Machine-learning estimates, not calculations

formula & symmetry & case & theory & remark & result \\
\hline
β-Ga2O3 & C2/m & nearest-neighbor pair of a H_i interstitial and Na at a Ga site & surrogate HSE06 & - & binding energy (positive if they attract) (Na_Ga(+1) + H_i(+1) → Na_Ga–H_i(+2)) 0.5 eV \\
c-In2O3 & - & first-neighbour pair formed by the O interstitial and Ca on the In sublattice & ML-predicted HSE06 & shallow levels aren't counted & transition level for 0/-1 relative to the VBM 1.66 eV \\